Surrogate-model predictions

| Formula | Functional | Remark | W_sep [J m⁻²] |
|---|---|---|---|
| Ta (110) (Im3̄m) deposited on Ba₃SnO (111) (Pm3̄m) | estimated r2SCAN+rVV10 | - | 2.14 |
| Zr₃GeO₈ (001) (I4̄2m) deposited on SrCl₂ (110) (Fm3̄m) | estimated r2SCAN+rVV10 | - | 0.59 |
| NaI (100) (Fm3̄m) deposited on SnS₂ (0001) (P3̄m1) | estimated r2SCAN+rVV10 | - | 0.2 |
| LaCuOSe (100) (P4/nmm) deposited on Sr₂PdO₃ (001) (Immm) | estimated r2SCAN+rVV10 | - | 0.95 |
| La (111)/SrMoO₄ (001) | estimated r2SCAN+rVV10 | this method failed a lab check: a work of adhesion's change between two substrates | 1.52 |
| I4/mcm CuAl2(101) on Pm-3m RbAu(110) | estimated r2SCAN+rVV10 | this method failed a lab check: work of separation | 1.33 |
| Im-3m Na(110) on C2/m CoGe(001) | estimated r2SCAN+rVV10 | - | 1.44 |
| HfN (100) (Fm3̄m) deposited on Ta₂C (101̄0) (P3̄m1) | estimated r2SCAN+rVV10 | - | 4.15 |